Machine-learning estimates, not calculations

Within estimated r2SCAN+rVV10, Bi2O2S (021) [Pnnm] with a LaRh (010) [Cmcm] overlayer (remark: this method failed a lab check: work of separation) is found to have a work of separation of 1.58 J/m².
TaIrTe4 (001) [Pmn2_1] with a V2GaC (10-10) [P6_3/mmc] overlayer was studied in estimated r2SCAN+rVV10, where its work of separation equals 0.75 J/m².
Within estimated r2SCAN+rVV10, Cr2AlC (0001) [P6_3/mmc] with a HfIr3 (111) [Pm-3m] overlayer is found to have a work of separation of 6.28 J/m².
Within estimated r2SCAN+rVV10, SnO2 (101) [P4_2/mnm] with a Nb3B4 (001) [Immm] overlayer (remark: this method failed a lab check: work of separation) is found to have a work of separation of 3.96 J/m².
GeSb2Te4 (0001) [R-3m] with a W (111) [Pm-3n] overlayer was studied in estimated r2SCAN+rVV10 (remark: this method failed a lab check: work of separation), where its work of separation equals 3.1 J/m².
KLaO2 (0001) [R-3m] with a V3Ge (110) [Pm-3n] overlayer was studied in estimated r2SCAN+rVV10 (remark: this method failed a lab check: work of separation), where its work of separation equals 0.57 J/m².
Within estimated r2SCAN+rVV10, FeGa3 (001) [P4_2/mnm] with a BaAg2 (011) [Imma] overlayer (remark: this method failed a lab check: work of separation) is found to have a work of separation of 1.58 J/m².
Within estimated r2SCAN+rVV10, KCl (100) [Fm-3m] with a CoSi (100) [P2_13] overlayer (remark: this method failed a lab check: work of separation) is found to have a work of separation of 0.63 J/m².
Within estimated r2SCAN+rVV10, KSmS2 (0001) [R-3m] with a Zr2Ni (211) [I4/mcm] overlayer (remark: this method failed a lab check: work of separation) is found to have a work of separation of 0.4 J/m².
BeO (11-20) [P6_3mc] with a TmIn3 (100) [Pm-3m] overlayer was studied in estimated r2SCAN+rVV10 (remark: this method failed a lab check: work of separation), where its work of separation equals 0.95 J/m².
CuAu(101) on AlF3(11−20) (rhombohedral trifluoride structure) was studied in estimated r2SCAN+rVV10 (remark: this method failed a lab check: a work of adhesion's change between two substrates), where its work of separation equals 0.31 J/m².
Within estimated r2SCAN+rVV10, BaTiO3 (11-20) [R3m] with a PtGe2 (010) [Pnnm] overlayer (remark: this method failed a lab check: work of separation) is found to have a work of separation of 1.11 J/m².